Surrogate-model predictions

In on Hf's site next to Y on Hf's site in HfO2 in Pca21 was studied in ML-estimated DFT-HSE06, where its binding energy for In_Hf⁰ + Y_Hf⁰ ⇌ (In_Hf-Y_Hf)⁰ (positive means attraction) equals 0.75 eV. Within ML-predicted DFT-HSE06, the V_C-Pd_Si associate in 4H-silicon carbide is found to have a binding energy for neutral pair from neutral constituents (positive means attraction) of 3.82 eV. Within surrogate DFT-HSE06, the V_Ga-Mg_Ga associate in gallium nitride (remark: shallow levels aren't counted) is found to have a (−3/−4) transition level above the valence band of 2.92 eV.